tetragonal NiMg₃H₂O₅ [P4₃2₁2] / ML-r²SCAN+rVV10 / hole mass: 8.3 m_e
Ba3La2Sb4 [Pnma] / ML-r²SCAN+rVV10 / hole mass: 0.55 m_e
C24H24N4O4Si [P-1] / ML-r²SCAN+rVV10 / hole mass: 11.7 m_e
Cs4HfO4 [P21/c] / ML-r2SCAN / hole mass: 10.0 m_e
Rb2CuScCl6 [Fm-3m] / ML-r²SCAN+rVV10 / hole mass: 2.42 m_e
monoclinic BiTlLi₂Br₆ [C2] / ML-r²SCAN+rVV10 / hole mass: 1.18 m_e
monoclinic ordered Sr₀.₆Ba₀.₄O [P2₁/c] / ML-r2SCAN / hole mass: 1.92 m_e
triclinic GaCd₈Al₇K₈Te₂₄ [P1] / ML-r2SCAN / hole mass: 1.48 m_e
LiCaBeH5 [C2/c] / ML-r2SCAN / hole mass: 1.04 m_e
MoTcBr7 [P1] / ML-r²SCAN+rVV10 / hole mass: 8.3 m_e
ScAl3Ga5B6As3O27 [Imm2] / ML-r2SCAN / hole mass: 6.2 m_e
monoclinic Rb₂NaKI₄ [P2/m] / ML-r²SCAN+rVV10 / hole mass: 2.58 m_e
orthorhombic C₂H₂AgN₇O₄ [P2₁2₁2₁] / ML-r²SCAN+rVV10 / hole mass: 10.5 m_e
tetragonal NiNa₅O₂Se [P4/mmm] / ML-r2SCAN / hole mass: 28.2 m_e
C13H13NO2Cr [P21] / ML-r²SCAN+rVV10 / hole mass: 23.4 m_e
orthorhombic In₂Ba₃P₄ [Pnma] / ML-r²SCAN, without spin-orbit coupling, averaged at 300 K, over all directions / mean hole mass: 0.75 mₑ
rhombohedral CuLaCaO₃ [R3̄m] / ML-r2SCAN / hole mass: 6.7 m_e
trigonal Fe₂P₂O₇Cl₂ [P3̄] / ML-r2SCAN / hole mass: 8.6 m_e
trigonal Mn₂PbCl₆ [P3̄1m] / ML-r²SCAN+rVV10 / hole mass: 2.62 m_e
trigonal Be₂NaRb₃Cl₈ [P3̄m1] / ML-r²SCAN+rVV10 / hole mass: 5.3 m_e
triclinic GeOs₂SiS₄ [P1] / ML-r2SCAN / hole mass: 0.92 m_e
monoclinic Bi₄Ca₃BaP₄O₂₀ [P2₁/m] / ML-r2SCAN / hole mass: 3.9 m_e
orthorhombic Sr₂TlCl₅ [Cmcm] / ML-r²SCAN+U+rVV10 / hole mass: 2.79 m_e
Tb3In5S12 [P21/m] / ML-r2SCAN / hole mass: 2.12 m_e
orthorhombic BaGeSi [Pnma] / an ML model of a calculation of effective masses (r²SCAN on HSE06's structure, without spin-orbit coupling) / mean hole mass: 0.60 mₑ
trigonal CaGaKCl₆ [P3̄1c] / ML-r²SCAN+rVV10 / hole mass: 13.8 m_e
monoclinic AuPdF₅ [P2₁/c] / ML-r2SCAN / hole mass: 3.5 m_e
triclinic Cs₄Te₃Se₂S [P1] / ML-r²SCAN+rVV10 / hole mass: 2.17 m_e
triclinic Sr₁₇H₁₅SbF₂N₂O₂ [P1̄] / ML-r²SCAN+rVV10 / hole mass: 4.5 m_e
KGa9Sn2O16 [R-3m] / ML-r2SCAN / hole mass: 5.2 m_e
monoclinic Ag₄RbK₃O₈ [Pc] / ML-r²SCAN, averaged at 300 K, over all directions / mean hole mass: 7.2 mₑ
Cs4MgO3 [P21/c] / ML-r²SCAN+rVV10 / hole mass: 10.0 m_e